A fitted model's guesses for known or invented materials (not first-principles results)

Task: estimate the ML-r²SCAN result for AlCdSr2O4F [#69].
Answer: electronic permittivity 3.38

Q: What does ML-r²SCAN give for Ga2H3As3O9 [#176]?
A: The electronic permittivity is 3.02.